Machine-learning estimates, not calculations

We ran ML-r2SCAN on the Ta interstitial carrying total charge +1 in GaP (zinc-blende) and found that its rate-limiting migration barrier is 1.5 eV. When Ag migration by the interstitial mechanism in AlN (space group P63mc) (wurtzite, charge 0) is calculated with surrogate r2SCAN, the energy barrier for diffusion (excluding formation) is 0.69 eV. When the Ru interstitial in the +1 charge state in ZnSe (zinc-blende) is calculated with ML-predicted r2SCAN, the rate-limiting migration barrier is 0.55 eV. We ran ML-predicted HSE06 on interstitially diffusing Fe carrying total charge 0 in ZnO (wurtzite) and found that its diffusion barrier is 0.68 eV. We ran estimated HSE06 on the +2 state of Mo(C) diffusing via V(C) in C (diamond-cubic) and found that its kinetic barrier to long-range diffusion is 9.53 eV. When diffusing Ag interstitials with charge +1 in ZrO2 (space group P42/nmc) (tetragonal) is calculated with estimated r2SCAN, the rate-limiting migration barrier is 1.66 eV. We ran ML-estimated r2SCAN on Zr in interstitial configuration in the +4 charge state in GaSb (space group F-43m) (zinc-blende) and found that its activation energy for migration is 1.67 eV. When Se_Te–V_Te pair in charge state +1 in CdTe (zinc-blende) is calculated with ML-predicted HSE06, the diffusion barrier is 1.49 eV.